Machine-learning estimates, not calculations

| Formula | Space group | System | Theory | Remark | Result |
|---|---|---|---|---|---|
| beta-Si3N4 | P63/m | C on Si's site next to interstitial C | estimated HSE06 | - | association energy (C_Si (q = 0) + C_i (q = 0) ⇌ (C_Si-C_i) (q = 0), energy released on pairing) 2.98 eV |
| monoclinic HfO2 | P21/c | Li on Hf's site next to interstitial Cu | ML-estimated HSE06 | - | association energy (neutral defects, energy released on pairing) 7.24 eV |
| tetragonal ZrO2 | - | C_i migration, charge state +4 | surrogate r²SCAN | - | migration barrier 1.54 eV |
| GaN | - | Na–Co complex (Na_i–Co_i) | ML-predicted HSE06 | - | association energy (Fermi energy at mid-gap, energy released on pairing) -0.27 eV |
| TiN | Fm-3m | K migration by the vacancy mechanism, rock-salt, on Ti's site, paired with a vacancy of Ti | ML-r²SCAN | - | migration barrier 3.5 eV |
| InP | - | Sc–Ga complex (Sc_In–Ga_P) | ML-predicted HSE06 | - | association energy (Fermi energy at the valence band edge, energy released on pairing) 0.2 eV |
| Si2N2O | Cmc21 | K on Si's site next to interstitial F | surrogate HSE06 | shallow levels aren't counted | E(0/-1) - E_VBM 2.12 eV |
| Si | - | Pd–C complex (Pd_Si–C_Si) | estimated HSE06 | - | association energy (C_Si (q = 0) + Pd_Si (q = 0) ⇌ (C_Si-Pd_Si) (q = 0), energy released on pairing) 0.62 eV |
| h-BN | - | In–B complex (In_B–B_N) | estimated HSE06 | shallow levels aren't counted | E(0/-1) - E_VBM 3.42 eV |
| CaF2 | Fm-3m, cubic | Be–Te complex (Be_i–Te_F) | surrogate HSE06 | shallow levels aren't counted | E(+5/+4) - E_VBM 1.66 eV |
| Ge | - | Te_i migration, charge state 0 | ML-predicted HSE06 | - | migration barrier 1.45 eV |
| GaAs | - | Ni–Li complex (Ni_Ga–Li_Ga) | estimated HSE06 | - | association energy (Li_Ga (q = -1) + Ni_Ga (q = -1) ⇌ (Li_Ga-Ni_Ga) (q = -2), energy released on pairing) 0.03 eV |
| HfZrO4 | Pc, monoclinic | O–Be complex (O_i–Be_i), chemically ordered alloy | estimated HSE06 | - | association energy (neutral defects, energy released on pairing) 5.35 eV |
| diamond (C) | - | Ti–Sn complex (Ti_C–Sn_C) | surrogate HSE06 | - | association energy (Sn_C (q = 0) + Ti_C (q = 0) ⇌ (Sn_C-Ti_C) (q = 0), energy released on pairing) -1.03 eV |
| beta-Ga2O3 | C2/m, monoclinic | F–Nb complex (F_i–Nb_Ga) | ML-estimated HSE06 | shallow levels aren't counted | E(0/-1) - E_VBM 3.95 eV |
| ZnO | - | Co–Hf complex (Co_i–Hf_Zn) | ML-predicted HSE06 | shallow levels aren't counted | E(+3/+1) - E_VBM 2.32 eV |